Estimates, from a fitted model

Columns: ML-estimated Young's modulus [GPa]; ML-estimated enthalpy of formation [eV/atom]; ML-estimated bulk modulus K [GPa]; ML-estimated melting point [K]; ML-estimated thermal conductivity κ [W/(m K)]
MgGeSb2: 52, -0.16, 49.0, 771, 6.5
Gd11In9Rh4: 90, -0.71, 72, 1416, 7.8
GaTa3N: 280, -0.72, 245, 2180, 13
Ce0.76La0.24B6.2 (#221): 290, -0.55, 174, 2881, 44
YbSi: 110, -0.73, 78, 1672, 15
TaNiAu: 200, -0.23, 209, 1757, 17
Al0.8Pd3.792Ni2.528W0.88: 220, -0.26, 201, 1578, 27
Mo2C0.97N0.03: 370, -0.13, 315, 2590, 22